1. TiCu2Au2 [C2/m, monoclinic]: ML-r2SCAN density 13 g/cm³
2. Tl3Sc3TeS8 [R-3m]: ML-r2SCAN density 4.9 g/cm³